Neural-network predictions for materials that may not exist (not first-principles results):

glassy As$_{13}$Ge$_{12}$Se$_{75}$ by ML-r2SCAN+rVV10 (remark: a learned potential made the glass) -> E-modulus 13.1 GPa
glassy La$_{0.38}$Zn$_{0.32}$Zr$_{0.3}$O$_{1.49}$ by ML-r2SCAN+rVV10 (remark: a learned potential made the glass) -> E-modulus 96 GPa
glassy Ga$_{49}$Se$_{51}$ by ML-r2SCAN+rVV10 (remark: a learned potential made the glass) -> E-modulus 47.2 GPa
glassy Ti$_{0.74}$Ge$_{0.16}$Ta$_{0.1}$O$_{2.05}$ by ML-r2SCAN+rVV10 (remark: a learned potential made the glass) -> E-modulus 106 GPa
melt-quenched amorphous Al$_{0.75}$C$_{0.25}$ (density 2.895 g/cm³) by ML-r2SCAN+rVV10 (remark: a learned potential made the glass) -> E-modulus 193 GPa
glassy Si$_{0.76}$Hf$_{0.24}$O$_2$ by ML-r2SCAN+rVV10 (remark: a learned potential made the glass) -> E-modulus 70 GPa
glassy Ge$_{21}$Sb$_9$Se$_{20}$Te$_{50}$ by ML-r2SCAN+rVV10 (remark: a learned potential made the glass) -> E-modulus 19.0 GPa
amorphous Ag95Ga5 oxynitride with 13% N by ML-r2SCAN+rVV10 (remark: a learned potential made the glass) -> E-modulus 56 GPa
amorphous H56P22B22 oxide by ML-r2SCAN+rVV10 (remark: a learned potential made the glass) -> E-modulus 46.3 GPa
amorphous Hf55Co31Si14 oxide by ML-r2SCAN+rVV10 (remark: a learned potential made the glass) -> E-modulus 122 GPa
glassy Nb$_{0.64}$Ti$_{0.36}$O$_{2.32}$ by ML-r2SCAN+rVV10 (remark: a learned potential made the glass) -> E-modulus 83 GPa
amorphous La50Pb42Nb8 oxide by ML-r2SCAN+rVV10 (remark: a learned potential made the glass) -> E-modulus 47.8 GPa